Estimates, from a fitted model

# ML-estimated thermal conductivity [W/(m K)]; ML-estimated polycrystalline bulk modulus [GPa]; ML-estimated thermal expansion coefficient [10⁻⁶/K]; ML-estimated formation enthalpy [eV/atom]
GdCu0.28In1.72: 15 67 15.3 -0.56
Ga2GePtSe7S: 1.3 32 11.9 -0.50
Li2Gd2CF9: 2.1 64 16.3 -3.53
MnPO3: 3.7 100 9.3 -2.40
NiSnMo: 6.4 150 9.5 -0.08
Ga2Sn: 42 56 17.7 -0.02
AgSbO2: 1.3 42 13.8 -0.99
Ta4Ag2Pt2Se13: 1.2 54 12.1 -0.65
RuSbS: 10 130 8.2 -0.47
CeSbS2O: 0.9 68 14.5 -1.90
Sc4S3N2: 6.4 90 8.3 -2.16
C2 Li6La11H5O22: 2.4 90 14.8 -2.99
NaAgSe: 0.78 41 27.4 -0.68
AgSe: 2.3 41 18.4 -0.10
LiSmF4: 4.1 77 13.8 -4.05
RbZnBi (No. 129): 1.5 24 25.9 -0.36
Si0.03Co0.97: 80 190 13.0 -0.03
Pm2HoRh2Ge2: 7.1 100 11.6 -0.94
Zn0.72Cd0.28S (No. 186): 5.5 71 6.4 -0.96
KNdO2: 4.0 76 13.8 -2.93
CaSiS3: 1.8 42 12.6 -1.52
Sr2DySbO6: 2.7 150 8.2 -3.03
OsBr4: 1.4 13 28.6 -0.31
Al0.5In0.5As: 8.0 68 5.3 -0.44
PrTiSn: 2.5 68 11.5 -0.64
NiGeTe: 9 90 13.5 -0.28
Cd3N2: 6.5 110 14.0 0.25
Al0.5Ga0.5Sb: 18 57 5.6 -0.25
V4CoO8: 3.7 170 9.6 -2.37
K5ReO6: 1.6 43 27.9 -1.86
Te0.9Si0.1CoGe: 4.4 110 11.3 -0.25
EuCo1.29As2Ru0.5568Rh0.0232: 7.5 54 14.6 -0.73